Machine-learning estimates, not calculations

1. Imm2 Cu2GeTe3(101) on P4/mbm YB4(100): ML-predicted r²SCAN+rVV10 work of separation (WoS) 2.11 J m⁻²
2. P-3m1 PtTe2(0001) on R-3m SrSn2As2(0001): ML-predicted r²SCAN+rVV10 work of separation (WoS) 0.62 J m⁻²
3. orthorhombic OsP2(101) deposited on PbFCl-type CaHBr(001): ML-predicted r²SCAN+rVV10 work of separation (WoS) 0.24 J m⁻²
4. TiSi2(021) [Cmcm] deposited on rhombohedral NiS(02-21): ML-predicted r²SCAN+rVV10 work of separation (WoS) 1.96 J m⁻²
5. pyrite-type PdAs2(100) deposited on cubic Ti2C(100): ML-predicted r²SCAN+rVV10 work of separation (WoS) 2.72 J m⁻²
6. fcc Pt(111) deposited on rhombohedral BaSiF6(11-20): ML-predicted r²SCAN+rVV10 (remark: this method failed a lab check: work of separation) work of separation (WoS) 0.4 J m⁻²
7. hexagonal Ru(0001) deposited on β′-NbRu(111): ML-predicted r²SCAN+rVV10 work of separation (WoS) 4.9 J m⁻²
8. cubic CuCl(110) deposited on stannite Ag2ZnSnS4(001): ML-predicted r²SCAN+rVV10 work of separation (WoS) 0.29 J m⁻²